ML estimates:

| Formula | Space group | Case | Method | Remark | Result |
|---|---|---|---|---|---|
| Co2Nb4MnSe8S4 | C2/m, monoclinic | - | ML-r2SCAN+rVV10 | - | estimated energy band gap 0.0 eV |
| ZnAuCa3 | P21/m, monoclinic | - | ML-DFT-r2SCAN | - | Drude plasma energy ħΩ_p 3.2 eV |
| Al3IrY2 | R-3m, rhombohedral | - | ML-DFT-r2SCAN | - | ΔH_f -0.8 eV per atom |
| Ag2LuTmTe9 | R-3m, rhombohedral | - | ML-r2SCAN+rVV10 | 4f levels left out | estimated energy band gap 0.0 eV |
| K2Ge3Br8 | P-3, trigonal | - | ML-r2SCAN+rVV10 | - | hole effective mass m_p* 4 m0 |
| Pt(111)/B2O3(01−11) stack | - | - | ML-r2SCAN+rVV10 | this method failed a lab check | work of separation W_sep 0.4 J/m2 |
| CeH2Cl6 | C2/c, monoclinic | - | ML-r2SCAN+rVV10 | - | bulk modulus B_0 14 GPa |
| AsVO5 | P212121, orthorhombic | - | ML-DFT-HSE06 | - | electronic contribution to the dielectric constant 3.6 |
| NiB(010)/PrSF(001) interface | - | - | ML-r2SCAN+rVV10 | this method failed a lab check | work of separation W_sep 0.9 J/m2 |
| P42/mnm IrO2(100) on I4/mmm Ba2SnO4(001), fit 2 | - | - | ML-r2SCAN+rVV10 with HSE06 band edges | this method failed a lab check | electron barrier height 2.9 eV |
| Pd5B2 | C2/c, monoclinic | (111) surface | ML-r2SCAN+rVV10 | - | specific surface energy 1.9 J/m2 |
| non-crystalline Nb0.32H0.68 (density 2.347 g/cm³) | - | - | ML-r2SCAN+rVV10 | a learned potential made the glass | formation energy -0.1 eV per atom |
| non-crystalline Ge0.23Te0.08S0.69 | - | - | ML-DFT-HSE06 | a learned potential made the glass | estimated bandgap without tail states 2.7 eV |
| Pb2BO3Br | P321, trigonal | Si_B center | ML-r2SCAN with HSE06 band edges | further charges may be stable | (1−/0) acceptor level above the valence band 2.9 eV |
| non-crystalline In0.64Zn0.17Sn0.13Ga0.06O1.48 | - | - | ML-r2SCAN+rVV10 | a learned potential made the glass | formation energy -1.8 eV per atom |
| Ga3Na3Te2O12 | I41/acd, tetragonal | - | ML-DFT-r2SCAN | - | estimated energy band gap 2.8 eV |
| Sb | R-3m, rhombohedral | single arsenic impurity atom | ML-r2SCAN+rVV10 | - | impurity solution energy relative to its pure element 0.1 eV |
| Sr4MgC4N8F2 | P21/c, monoclinic | (010) surface, from the bulk band edges | ML-DFT-r2SCAN | - | valence band maximum below the vacuum level 5.1 eV |
| ZrO2/MnTi interface | - | - | ML-DFT-r2SCAN | a learned potential made the glass; this method failed a lab check | effective gate work function φ_m,eff 3.8 eV |
| TaV2/Si(001), with interfacial N | - | - | ML-r2SCAN with HSE06 band edges | this method failed a lab check | electron barrier height 0.5 eV |
| MgTlKSiTe4 | I222, orthorhombic | (001) surface | ML-DFT-r2SCAN | - | valence band maximum below the vacuum level 5.0 eV |
| LuNbSe4(110) [I41/amd] covered by Na2O(111) | - | - | ML-r2SCAN+rVV10 with HSE06 band edges | - | E_v(Na2O) - E_v(LuNbSe4) 0.2 eV |
| monolayer BiOCl supported on Cu(111) | - | - | ML-r2SCAN+rVV10 with HSE06 band edges | this method failed a lab check | electron barrier height -0.2 eV |
| ZnNiY2 | R3m, rhombohedral | - | ML-r2SCAN+rVV10 | - | Drude plasma energy ħΩ_p 3.5 eV |
| BeMg3Si4O12 | C2 | - | ML-DFT-HSE06 | - | estimated energy band gap 7.0 eV |
| IrGa/Si(001), with interfacial La | - | - | ML-r2SCAN with HSE06 band edges | this method failed a lab check | electron barrier height 0.5 eV |
| Sn(100)/Y2SiO5(001) stack | - | - | ML-r2SCAN+rVV10 with HSE06 band edges | - | electron barrier height 3.2 eV |
| Ho2BiCs3Te6 | C2/m, monoclinic | neutral V_Ho center, Ho-rich | ML-r2SCAN+rVV10 | - | formation enthalpy 7.4 eV |
| ordered Rb2Se0.5S0.5 | P4/mmm, tetragonal | - | ML-DFT-HSE06 | - | estimated energy band gap 2.8 eV |
| amorphous SiO2/HfO2 with an oxide layer of 75% Rb and 25% Sr | - | - | ML-DFT-r2SCAN | a learned potential made the glass; this method failed a lab check; the HfO2 is largely crystalline | threshold-voltage change (ΔV_TH) -2.01 V |
| amorphous In47Si19Ge17Sn17 oxide | - | - | ML-DFT-r2SCAN | a learned potential made the glass | low-frequency dielectric constant 12 |
| Ni2CaF6 | C2/m, monoclinic | - | ML-DFT-HSE06 | - | electronic contribution to the dielectric constant 2.2 |